Compound	Symmetry	System	Functional	Result
Mn5Nb3Ir2O19	P21	(010) surface, from the bulk band edges	ML-r2SCAN+U	ionization energy 6.0 eV
CsBaVPO<sub>8</sub>	P-1	-	ML-r2SCAN meta-GGA	hole mass 19 m_e
Ca<sub>3</sub>Sc<sub>2</sub>HRh<sub>2</sub>BrO<sub>9</sub>	P-1	-	ML-r2SCAN meta-GGA	mean electron effective mass 2.4 m_e
Mg<sub>4</sub>Al<sub>2</sub>B	I4/mmm	-	ML-r2SCAN meta-GGA	plasma frequency 5.5 eV